formula & space group & method & K_0 [GPa] \\
\hline
RbKAuBi & Ama2 & ML-r2SCAN+rVV10 & 17.8 \\